Machine-learning estimates, not calculations

formula  method  remark  work of separation [J/m²]
tetragonal Ta₃B₂(100)/rhombohedral AgScO₂(112̄0) junction  estimated r²SCAN+rVV10  this method failed a lab check: work of separation  2.56